Machine-learning estimates, not calculations

Compound, Case, Method, Result
wurtzite ZnO, empty O lattice site immediately neighbouring one Ta atom in place of a host Zn atom, surrogate HSE06, binding energy in the neutral charge state 0.17 eV
β-Si3N4, C_N-Mg_Si pair, ML-predicted HSE06, reaction energy gain for C_N(+1) + Mg_Si(0) + h⁺ → C_N–Mg_Si(+2) 2.73 eV
zinc-blende GaSb, nearest-neighbor pair of Te in place of one Sb atom and substitutional B on the Ga sublattice, ML-HSE06, pair binding energy at total charge +1 -0.14 eV
cubic BN, complex of the O_i defect and Hf occupying one B site at nearest-neighbour separation, ML-predicted HSE06, "complex binding energy, Hf_B(+1) + O_i(0) → Hf_B–O_i(+1) 0.98 eV"